Machine-learning estimates for real and hypothetical materials (not calculations).

| compound | symmetry | functional | interband ε2 (5 eV) |
|---|---|---|---|
| Ca₁₅Si₄Pd₆Pt₂₀ | C2/m, monoclinic | ML-r2SCAN meta-GGA | 5.5 |
| Ta2Pd9Au | P4/mmm | ML-r2SCAN meta-GGA | 6.9 |
| NiRh₅ | Cmmm, orthorhombic | ML-r2SCAN meta-GGA | 4.4 |
| Sn₂TiAl | P4/mmm, tetragonal | ML-r2SCAN meta-GGA | 11 |
| BaMo₃As₃ | P6₃/m, hexagonal | ML-r2SCAN meta-GGA | 11 |
| Ti₅In₁₂Sn₈Ir₁₀ | Pmm2, orthorhombic | ML-r2SCAN meta-GGA | 10 |
| La₂IrCuAu | P4/nmm, tetragonal | ML-r2SCAN meta-GGA | 7.3 |
| TaCoRhIr | Pmmm | ML-r2SCAN meta-GGA | 11 |
| Ba₄Ag₃Ge₂Pd₂Au | P4/nmm, tetragonal | ML-r2SCAN meta-GGA | 4.8 |
| BaLaAgGe₂ | R3, rhombohedral | ML-r2SCAN meta-GGA | 6.8 |
| LaAl₄B | P6/mmm, hexagonal | ML-r2SCAN meta-GGA | 7.5 |
| ZrHf3Pd12 | P4/mmm | ML-r2SCAN meta-GGA | 9 |
| Zr₁₀RhSnAg₄ | I422, tetragonal | ML-r2SCAN meta-GGA | 7.5 |
| ordered Sr₀.₂₅Ca₀.₇₅Ag | Pmm2, orthorhombic | ML-r2SCAN meta-GGA | 2.8 |
| BaSn₃Bi | I4mm, tetragonal | ML-r²SCAN+rVV10 | 4.7 |
| Au4PdSc | F-43m | ML-r2SCAN meta-GGA | 5.6 |
| Y4HfTa3N8 | R-3m | ML-r2SCAN meta-GGA | 3.4 |
| MnRuPdAl | R-3m | ML-r2SCAN meta-GGA | 7.6 |
| MgTaZn₆ | P4/mmm, tetragonal | ML-r2SCAN meta-GGA | 7.3 |
| Ga₇CoPt₈W₄ | R-3m, rhombohedral | ML-r2SCAN meta-GGA | 10 |
| YAlPd₇Pt₂ | P2₁/m, monoclinic | ML-r2SCAN meta-GGA | 6.5 |
| Sr₂ZnSi₂ | C2/m, monoclinic | ML-r2SCAN meta-GGA | 6.1 |
| ordered PtMg₀.₅Zn₁.₅ | Fmmm, orthorhombic | ML-r2SCAN meta-GGA | 7.0 |
| ErCo5P3 | Pnma | ML-r2SCAN meta-GGA | 8.4 |